Estimates, from a fitted model

# ML-estimated compression modulus [GPa]; ML-estimated shear modulus [gigapascals]; ML-estimated melting temperature T_m [K]; ML-estimated total thermal conductivity [W/(m K)]
Ge₀.₈Sn₀.₂O₂ is 230, 120, 1514, 24
Zr₂Nb₁₂Bi₇ is 110, 52, 1712, 4.9
Ga3Cu2 is 100, 40.0, 714, 57
Sr₃Ti₂Al₆Bi₂O₁₉ is 120, 63, 1691, 1.9
O7Ru2Tb2 is 200, 84, 2017, 3.9
CeFe₂P₂ is 100, 73, 1681, 5.1
MgFe₄S is 120, 51, 1465, 11
Y2MgSi3O10 is 150, 64, 1930, 3.3
Ni2Si8Ru7 is 220, 95, 1718, 6.8
CdIn₂ is 44, 9.6, 435, 74
ZnNi₂ (P6/mmm, hexagonal) is 160, 63, 1336, 50
Sm₂Be₂SnO₇ is 170, 80, 1996, 3.3
AlIrFeC is 230, 94, 1702, 19
Na₀.₁Li₄.₉P₃O₁₀ is 52, 32.5, 1153, 2.3
InIrO4 is 220, 79, 1543, 12
CaMn₂Co₂Cu₂S₈ (I4/mmm, tetragonal) is 78, 30.9, 1205, 1.7
Mg₂GeH₂O₅ is 68, 39.0, 1346, 6.4
K₈Co₃Pb₂O₉ is 36, 14.2, 1063, 1.2
Cs₃ZnCl₄NO₃ is 15, 6.3, 656, 0.59
Nb₂CrC is 220, 99, 2196, 21
Eu₂Ir₂Se₂S₁₃ is 49, 24.4, 1078, 3.4
Zr3SiC2 is 170, 123, 2744, 28
Eu₂SrGa₂O₇ is 140, 67, 1891, 3.9
Bi₂CaCd₂ (P3̄m1, trigonal) is 41, 16.1, 846, 1.3
BiTe₀.₆O₀.₄Cl is 36, 15.5, 768, 0.67
HfNbZrTi0.95Si0.05 is 100, 32.8, 1645, 14
F₂FeNO₆ is 14, 8.3, 302, 1.7
F₁₈I₃KMg is 15, 9.9, 448, 0.77
MgH₂SeO₅ is 48, 31.4, 836, 2.7
Hf3NbMn8 is 150, 90, 1850, 7.7
Mo3Pb0.846Ge0.054 is 210, 92, 1870, 22
LiSc₀.₉₉₅W₀.₀₀₅SiO₄ is 130, 71, 1796, 5.2